Estimates, from a fitted model

Columns: ML-estimated band-gap energy [eV]; ML-estimated static permittivity; ML-estimated room-temperature thermal conductivity [W/m·K]
sodium niobium sulfide (Na₃NbS₄) (space group P4̄3m) | 3.03 8.6 1.4
Ag₆As₀.₁P₀.₉S₅Br | 1.95 11.9 0.24
Ce₂Se₀.₀₂S₂.₉₈ | 1.50 17.1 1.4
P₀.₃As₀.₇S | 2.40 9.3 1.6
Eu₀.₉Nd₀.₁TmCuSe₃ | 1.74 14.0 1.2
MgB₂S₄ | 3.74 8.4 4.7
titanium copper neodymium oxide (TiCuNd₂O₆) | 1.78 26.6 2.4
thallium molybdenum bromide (Tl₂MoBr₆) | 1.61 12.7 0.63
Ge₂O₃S | 4.39 6.6 7.5
FeI₂O₇.₂S₀.₈ | 2.18 9.5 2.2
RbHoZn₁₂Mg₂Se₁₆ | 2.53 9.3 1.9
SbP3(PbO4)3 | 4.02 24.8 1.2
KBaAsS4 | 2.93 9.8 1.1
YMg₀.₀₃Zn₀.₉₇ClO₂ (space group P2₁/m) | 4.65 11.4 3.9
Na1.6Li0.4Be4B4O11 | 6.81 6.2 3.4
CdSnAg₂SSe₃ | 1.31 10.7 0.56
lithium tungsten molybdenum oxide (Li₆W₃Mo₅O₂₇) | 3.54 11.2 2.2
Ba4NaGa5Te6Se6 | 1.83 11.6 0.55
CaH₂O₁.₉₈S₀.₀₂ | 6.34 7.5 12
rubidium copper zirconium oxide (RbCuZrO₃) | 2.97 13.5 1.8
zinc chromium gallium selenide (ZnCrGaSe₄) | 1.57 11.4 1.9
Ca3Ga2N4 (space group P21/c) | 2.87 18.2 4.5
Ag2SrSi0.8Ge0.2S4 | 2.09 11.7 0.54
Rb2AsSe4Au | 1.49 9.4 0.55